Output of a DFT surrogate for known or invented materials (not simulated directly):

Task: estimate the ML-r²SCAN with HSE06 band edges result for a missing S atom in ordered Ba0.2Ca0.8S in I4/mmm (Δμ at the growth limit of lowest defect ΔH_f) (remark: further charges may be stable).
Answer: formation energy with Fermi level in mid gap -0.91 eV

Task: estimate the ML-DFT-HSE06 result for O28H20Cl6CuP4 in P-1.
Answer: predicted band gap 3.75 eV

Task: estimate the ML-r²SCAN+rVV10 result for Sr10Sb7Te2 in I-4.
Answer: bulk modulus 36.1 GPa

Q: What does ML-DFT-r2SCAN give for TiNb3Se6 in P6322?
A: The formation energy is -1.16 eV per atom.

Task: estimate the ML-r²SCAN with HSE06 band edges result for a Ni-for-Cd substitution in CdBe2Se3 in Fdd2 (remark: further charges may be stable).
Answer: transition level above valence band (0/-1) 1.95 eV

Task: estimate the ML-DFT-r2SCAN result for RhCo6Si3 in P21/m.
Answer: plasma frequency 3.21 eV

Task: estimate the ML-r²SCAN+rVV10 result for the PtS2 monolayer/PdTe2 interface.
Answer: unrelaxed work of separation 0.27 J/m²

Q: What does ML-r²SCANh give for Lu3AuTa12O36 in Pm?
A: The formation energy is -3.08 eV per atom.